Within ML-r2SCAN+rVV10, a film of SrMg2As2(10-11) on KErS2(10-14) (remark: this method failed a lab check) is found to have a W_sep of 0.76 J/m2.
a film of Na(110) on Ti2GaC(0001) was studied in ML-r2SCAN+rVV10 (remark: this method failed a lab check), where its W_sep equals 1.48 J/m2.
Within ML-r2SCAN+rVV10, a film of CsS(010) on Na2O(111) (remark: this method failed a lab check) is found to have a W_sep of 0.24 J/m2.
Within ML-r2SCAN+rVV10, Imma Ca3GeO(110) on P42/mnm SnO2(101) (remark: this method failed a lab check) is found to have a W_sep of 2.57 J/m2.
Pm-3m TbMg(100) on P63mc CdS(10-10) was studied in ML-r2SCAN+rVV10 (remark: this method failed a lab check), where its W_sep equals 2.29 J/m2.
Within ML-r2SCAN+rVV10, Fm-3m Al(110) on I-42d ZnSnSb2(100) (remark: this method failed a lab check) is found to have a W_sep of 0.97 J/m2.
Within ML-r2SCAN+rVV10, a film of SnO2(110) on MgCl2(0001) (remark: this method failed a lab check) is found to have a W_sep of 0.23 J/m2.
Within ML-r2SCAN+rVV10, a film of WN(10-10) on AlInAs2(001) [zincblende (100)] (remark: this method failed a lab check) is found to have a W_sep of 0.60 J/m2.
a film of Mg3Nb6O11(10-10) on MgB9N(01-15) was studied in ML-r2SCAN+rVV10 (remark: this method failed a lab check), where its W_sep equals 2.90 J/m2.
Within ML-r2SCAN+rVV10, a film of LiCl(100) on AlSb(110) (remark: this method failed a lab check) is found to have a W_sep of 0.17 J/m2.
a film of GeAsSe(001) on LaS(100) was studied in ML-r2SCAN+rVV10 (remark: this method failed a lab check), where its W_sep equals 1.10 J/m2.
Within ML-r2SCAN+rVV10, a film of InSb(110) on AgSbF6(100) (remark: this method failed a lab check) is found to have a W_sep of 0.61 J/m2.
Within ML-r2SCAN+rVV10, Fm-3m Cu(110) on Cmcm NiB(111) (remark: this method failed a lab check) is found to have a W_sep of 3.27 J/m2.
a film of ZrSi2(021) on BaZrO3(100) was studied in ML-r2SCAN+rVV10 (remark: this method failed a lab check), where its W_sep equals 1.22 J/m2.
a film of PtSi(101) on RbErS2(0001) was studied in ML-r2SCAN+rVV10 (remark: this method failed a lab check), where its W_sep equals 0.42 J/m2.
Within ML-r2SCAN+rVV10, a film of AuSn(10-11) on Al4CO4(010) (remark: this method failed a lab check) is found to have a W_sep of 0.85 J/m2.
I4/mmm In(101) on I4mm Pb2ZrTiO6(110) [perovskite (100)] was studied in ML-r2SCAN+rVV10 (remark: this method failed a lab check), where its W_sep equals 0.68 J/m2.
Within ML-r2SCAN+rVV10, Fm-3m CoSi2(111) on P-3m1 Er2O2Se(0001), fit 2 (remark: this method failed a lab check) is found to have a W_sep of 1.32 J/m2.
Within ML-r2SCAN+rVV10, a film of Li3NbO4(110) on GaAs(110) (remark: this method failed a lab check) is found to have a W_sep of 0.46 J/m2.
a film of AlInAs2(001) [zincblende (100)] on zinc-blende BN(110) was studied in ML-r2SCAN+rVV10 (remark: this method failed a lab check), where its W_sep equals 0.37 J/m2.
Within ML-r2SCAN+rVV10, a film of RbF(100) on Te(10-10) (remark: this method failed a lab check) is found to have a W_sep of 0.20 J/m2.
a film of TeO3(01-12) on ThRh3(111) was studied in ML-r2SCAN+rVV10 (remark: this method failed a lab check), where its W_sep equals 4.23 J/m2.
Within ML-r2SCAN+rVV10, a film of Rb2S3(100) on Si(111) (remark: this method failed a lab check) is found to have a W_sep of 1.38 J/m2.
a film of Ti9Se2(010) on Zn2SnO4(100) [spinel (110)] was studied in ML-r2SCAN+rVV10 (remark: this method failed a lab check), where its W_sep equals 2.91 J/m2.
a film of Ag(110) on TlBiS2(0001) was studied in ML-r2SCAN+rVV10 (remark: this method failed a lab check), where its W_sep equals 0.72 J/m2.
Fd-3m ZrW2(100) on Fm-3m Au(111) was studied in ML-r2SCAN+rVV10 (remark: this method failed a lab check), where its W_sep equals 4.03 J/m2.
a film of PtSb(10-11) on NiSi2(110) was studied in ML-r2SCAN+rVV10 (remark: this method failed a lab check), where its W_sep equals 2.28 J/m2.
a film of Ti3Al(0001) on NaCl(100) was studied in ML-r2SCAN+rVV10 (remark: this method failed a lab check), where its W_sep equals 0.53 J/m2.
a film of Nb3B2(111) on TiSe2(0001) was studied in ML-r2SCAN+rVV10 (remark: this method failed a lab check), where its W_sep equals 1.95 J/m2.
Within ML-r2SCAN+rVV10, a film of LiPd(10-11) on Ta2B(001) (remark: this method failed a lab check) is found to have a W_sep of 3.59 J/m2.
Within ML-r2SCAN+rVV10, I4/mmm Sr2TiO4(001) on C2/c BiO2(100) (remark: this method failed a lab check) is found to have a W_sep of 0.86 J/m2.
R-3m NaInS2(10-14) on Fd-3m CoAl2O4(100) was studied in ML-r2SCAN+rVV10 (remark: this method failed a lab check), where its W_sep equals 1.23 J/m2.